| crystal | space group | system | theory | energy to exchange two nearby atoms [eV] |
|---|---|---|---|---|
| Zr2OsPtSb2 | I-42d | Os and Pt on each other's sites, charge: 0 | ML-r²SCAN | 0.32 |
| tetragonal AuRu6Zn2Nb3 | I4/m | Nb and Ru on each other's sites, charge: 0 | ML-r²SCAN | 0.75 |
| orthorhombic RuTi2 | Cmcm | Ti and Ru on each other's sites, charge: 0 | ML-r²SCAN | 1.35 |
| trigonal W3MoAg2In2O16 | P-3m1 | In and Mo on each other's sites, charge: 0 | ML-r²SCAN | 2.63 |
| B3 MgTe | - | Te and Mg on each other's sites, charge: 0 | ML-r²SCAN+rVV10 | 5.84 |
| chalcopyrite ZnSiSb2 | - | Si and Zn on each other's sites, charge: 0 | ML-r²SCAN+rVV10 | 1.07 |
| monoclinic Cu2ZrCe7Ba8O27 | P21/m | Ce and Zr on each other's sites, charge: 0 | ML-r²SCAN | -0.11 |
| tetragonal Al3CuYb | I4mm | Al and Cu on each other's sites, charge: 0 | ML-r²SCAN | 0.31 |
| monoclinic WMg2Ba4SO12 | Cm | Mg and W on each other's sites, charge: 0 | ML-r²SCAN | 2.29 |
| monoclinic Nb2CdRb2O7 | P21/c | Cd and Rb on each other's sites, charge: 0 | ML-r²SCAN | 1.75 |
| monoclinic C9H10ClNO3 | Cc | C and Cl on each other's sites, charge: 0 | ML-r²SCAN | 3.13 |
| hexagonal CrB2 | P6/mmm | B and Cr on each other's sites, charge: 0 | ML-r²SCAN | 6.35 |
| NaSnSbTe3 | C2/m | Na and Te on each other's sites, charge: 0 | ML-r²SCAN+rVV10 | 1.52 |
| hexagonal Nb6Hf9Cs2N20 | P63/mmc | Cs and Hf on each other's sites, charge: 0 | ML-r²SCAN | 5.35 |
| cubic Nb4B3N | Pm-3m | B and N on each other's sites, charge: 0 | ML-r²SCAN | 0.20 |
| tetragonal Al5Eu4Nd2N4O6 | I4/mmm | Nd and Eu on each other's sites, charge: 0 | ML-r²SCAN | 0.15 |
| hexagonal BiRhAl | P-62c | Rh and Bi on each other's sites, charge: 0 | ML-r²SCAN | 2.82 |
| tetragonal Zn2AgSr5 | I4/mcm | Ag and Zn on each other's sites, charge: 0 | ML-r²SCAN | 0.07 |
| monoclinic NbPbF7 | P21/m | Nb and Pb on each other's sites, charge: 0 | ML-r²SCAN | 4.13 |
| tetragonal Ag2SrF8 | I422 | F and Sr on each other's sites, charge: 0 | ML-r²SCAN | 5.27 |
| Pd5Cu7 | I41/amd | Cu and Pd on each other's sites, charge: 0 | ML-r²SCAN | 0.07 |
| hexagonal Ta3AlSe3 | P63/m | Al and Ta on each other's sites, charge: 0 | ML-r²SCAN+rVV10 | 2.83 |
| GaSiSb | P21 | Ga and Si on each other's sites, charge: 0 | ML-r²SCAN+rVV10 | 0.11 |
| rhombohedral Rh15Pd2Zr2 | R-3m | Rh and Pd on each other's sites, charge: 0 | ML-r²SCAN | -0.23 |
| tetragonal InPt5Se | P4/mmm | Pt and In on each other's sites, charge: 0 | ML-r²SCAN | 1.64 |
| orthorhombic ZrAgKS3 | Cmcm | Zr and Ag on each other's sites, charge: 0 | ML-r²SCAN | 2.24 |
| monoclinic Si2P2S6 | Pc | P and S on each other's sites, charge: 0 | ML-r²SCAN | 2.84 |
| tetragonal Pd2YSi2 | I4/mmm | Pd and Si on each other's sites, charge: 0 | ML-r²SCAN | 1.71 |
| orthorhombic Ag2BaP4 | Fddd | Ba and Ag on each other's sites, charge: 0 | ML-r²SCAN | 2.68 |
| cubic ZrRaO3 | Pm-3m | Ra and Zr on each other's sites, charge: 0 | ML-r²SCAN | 6.64 |
| tetragonal InAgHfMg | P4mm | Ag and In on each other's sites, charge: 0 | ML-r²SCAN | 0.09 |
| orthorhombic Sn2FeSrBa6Ge2 | P212121 | Ba and Sr on each other's sites, charge: 0 | ML-r²SCAN | -0.02 |